# Neural-network predictions for possibly hypothetical materials (not simulated directly)

Mn<sub>2</sub>Cd<sub>3</sub>Te<sub>5</sub> in I-4m2, No. 119 | ML-r2SCAN+rVV10 (remark: without LO-TO splitting) | maximum zone-center phonon frequency (no LO-TO splitting) 191 cm-1
InP/AlAs interface on a (001) InP substrate | ML-HSE06 + spin-orbit coupling (remark: this method failed a lab check) | valence band lineup (InP measured from AlAs) -0.1 eV
Tl<sub>2</sub>Rh<sub>3</sub> (0001) in P6<sub>3</sub>/mmc, No. 194 | an ML model of the study of adsorption in HSE06 (starting from r2SCAN's structures) | E<sub>ads</sub>(H) from HSE06 -0.7 eV
Ga3Cu7Ni14B6 in I4/mmm | ML-DFT-r2SCAN | estimated bandgap energy 0.0 eV
In<sub>5</sub>Rh in I4/mcm, No. 140 | ML-DFT-r2SCAN | electrical resistivity at 300 K 47 μΩ cm
melt-quenched amorphous 35.7Al<sub>2</sub>O<sub>3</sub>-45SiO<sub>2</sub>-19.4B<sub>2</sub>O<sub>3</sub> (mol%) | ML-r2SCAN+rVV10 (remark: a learned potential made the glass) | modulus of elasticity in tension 79 GPa
zinc metaphosphate in C2/m, No. 12 | ML-r2SCAN+U (remark: without LO-TO splitting) | maximum zone-center phonon frequency (no LO-TO splitting) 1229 cm-1
InAs<sub>0.5</sub>P<sub>0.5</sub>/In<sub>0.3125</sub>Ga<sub>0.6875</sub>Sb interface on a (001) InAs substrate | ML-HSE06 + spin-orbit coupling (remark: this method failed a lab check) | conduction band lineup (In<sub>0.3125</sub>Ga<sub>0.6875</sub>Sb measured from InAs<sub>0.5</sub>P<sub>0.5</sub>) 0.6 eV
Cu<sub>2</sub>WS<sub>4</sub> (2L) | ML-r2SCAN+rVV10 (remark: this method failed a lab check) | reversible work of separation per unit interface area 0.27 J m-2
KGa<sub>3</sub>(110)/RbYS<sub>2</sub>(0001) heterojunction | ML-r2SCAN+rVV10 with HSE06 band edges | valence band lineup (KGa<sub>3</sub> measured from RbYS<sub>2</sub>) 1.6 eV
RbZr4NbNi in I422 | ML-DFT-r2SCAN | electrical resistivity at 300 K 81 μΩ cm
lanthanum tungsten nitride (11-1) in C2/c, No. 15 | ML-DFT-PBEsol | VBM depth below vacuum 4.4 eV